Compound	Symmetry	Case	Theory	Remark	Result
BaPtAuSn2	P4/nmm, tetragonal	(Pt_Au + Au_Pt) defect complex, charge: 0	ML-r2SCAN meta-GGA	-	formation energy of a close antisite pair 0.3 eV
KTl8YTe6	I4/m, tetragonal	(101)-oriented surface	ML-r²SCAN+rVV10	-	ionisation energy 4.1 eV
Ti3Si2N	Immm, orthorhombic	-	ML-r2SCAN meta-GGA	-	room-temperature resistivity 35 uOhm cm
PdSn on AlGaN2 (10-10)	-	-	ML-r²SCAN with HSE06 band edges	this method failed a lab check	n-type barrier height 2.1 eV
C16H16CaO5S	P21/c	-	ML-r2SCAN meta-GGA	-	predicted VBM–CBM gap 3.6 eV
film of SrMg (110) on hexagonal La (0001)	-	-	ML-r²SCAN+rVV10	this method failed a lab check	work of separation (WoS) 1.3 J/m²
Ce4TeS2	R-3m, rhombohedral	(10-14)-oriented surface	ML-r2SCAN meta-GGA	-	vacuum work function 2.6 eV
Pnma Cr3C(001) on Fddd Ag2SO4(011)	-	-	ML-r²SCAN+rVV10	this method failed a lab check	work of separation (WoS) 2.7 J/m²
barium hexafluorotitanate (BaTiF6)	Fm-3m, cubic	-	ML-r²SCAN+U	-	ΔE_f -3.9 eV/atom
non-crystalline Al19.9La11.7Hf11.7O29N27.8	-	-	ML-r²SCAN with HSE06's shift	a learned potential made the glass; this method failed a lab check	predicted Tauc bandgap E_g 3.6 eV
TaPt6Sn	P4/mmm	-	ML-r2SCAN meta-GGA	-	ω_p 2.8 eV
HfRhAs	F-43m	-	ML-r2SCAN meta-GGA	-	predicted VBM–CBM gap 0.9 eV
CaZrO3/Ba0.5Sr0.5Sn0.75Ge0.25O3 interface (substrate: La0.5Bi0.5ScO3(001))	-	-	an ML model of a dielectric-dependent hybrid + spin-orbit coupling	this method failed a lab check	valence-band edge of CaZrO3 above that of Ba0.5Sr0.5Sn0.75Ge0.25O3 0.0 eV
CaO (100) grown on InP (110)	-	-	ML-r²SCAN+rVV10 with HSE06 band edges	-	valence-band edge of CaO above that of InP -1.5 eV
CsKHfS3	C2/c, monoclinic	-	ML-r²SCAN+rVV10	-	ΔE_f -1.8 eV/atom
Ge3RuO8	Immm, orthorhombic	(Ru_Ge + Ge_Ru) defect complex, charge: 0	ML-r2SCAN meta-GGA	-	formation energy of a close antisite pair -0.1 eV
Ca3ZrSi2O9	P21/c	Ho on Ca's site	ML-r²SCAN with HSE06 band edges	further charges may be stable; 4f levels left out	(+/0) defect level above the top of the valence band 5.4 eV
HfC on CdSe (000-1)	-	-	ML-r²SCAN with HSE06 band edges	this method failed a lab check	n-type barrier height 0.0 eV
ZrSiS4	I-4, tetragonal	neutral vacant sulfur site, S-rich regime	ML-r2SCAN meta-GGA	-	defect formation enthalpy ΔH_f 2.4 eV
Sn3BeS4	Pmn21, orthorhombic	temperature: 300	ML-r2SCAN meta-GGA	-	direction-averaged phonon thermal conductivity of the isotopically pure crystal at room temperature from the Boltzmann transport equation with r2SCAN 1.5 W/m-K
GaSb/InGaSb (In fraction 0.5625) interface (substrate: InP(110))	-	-	ML-HSE06 + spin-orbit coupling	this method failed a lab check	conduction-band edge of In0.5625Ga0.4375Sb above that of GaSb -0.3 eV
Zn3In3Ni8Ge2Pd4	P-42m, tetragonal	-	ML-r2SCAN meta-GGA	-	ω_p 4.8 eV
ScIn3Ge3N8	C2	-	ML-r2SCAN meta-GGA	-	ion-clamped dielectric constant 6.1
Ba2RaHf2O7	I4/mmm	-	ML-HSE06 hybrid DFT	-	ion-clamped dielectric constant 4.0
P63mc InN(11-20) on Aea2 Si2CN4(100)	-	-	ML-r²SCAN+rVV10	this method failed a lab check	work of separation (WoS) 1.5 J/m²
non-crystalline Si22.5B7.4Zn5.9Ca1.1O63.1	-	-	ML-r²SCAN with HSE06's shift	a learned potential made the glass; this method failed a lab check	predicted Tauc bandgap E_g 5.6 eV
AlAsP (P fraction 0.125)/HgZnS (Hg fraction 0.5) interface (substrate: AlP0.9375Sb0.0625(001))	-	-	ML-HSE06 + spin-orbit coupling	this method failed a lab check	valence-band edge of AlAs0.875P0.125 above that of Hg0.5Zn0.5S 0.6 eV
Sr2(OH)2IBr	C2221, orthorhombic	-	ML-r2SCAN meta-GGA	-	effective mass of holes 1.7 m0
Si5O2N	C2/c, monoclinic	(100)-oriented surface	ML-r2SCAN meta-GGA	-	surface energy σ 1.2 J/m²
Rh2BeSi	Fm-3m, cubic	(331)-oriented surface	an ML model of the study of adsorption in HSE06 (starting from r²SCAN+rVV10's structures)	-	DFT-HSE06 adsorption energy of atomic oxygen -0.1 eV
amorphous Si61S17In15Hf7 oxide	-	-	ML-r2SCAN meta-GGA	a learned potential made the glass	static dielectric constant ε_0 5.6
Nb2Co2InAg	I-42d, tetragonal	-	ML-HSE06 hybrid DFT	-	predicted VBM–CBM gap 0.7 eV